# Predictions of a model fitted to DFT for known or invented materials (not first-principles results)

With ML-DFT-r2SCAN, we obtain for ScPt2Sn [P63/mmc] a phonon-limited resistivity at 300 K of 18.8 μΩ cm.

Calculations on Sc2Rh3Ir [C2/m, No. 12] with ML-DFT-r2SCAN yield a shear modulus of 88 GPa.

Calculations on V(110)/single-layer MoSi2N4 with ML-r2SCAN+rVV10 with HSE06 band edges (remark: this method failed a lab check) yield an electron barrier of 0.06 eV.

Calculations on an Ir(001)/Ta-terminated Ta2B(001) stack with ML-r2SCAN+rVV10 (remark: this method failed a lab check) yield a work of separation of 6.59 J/m².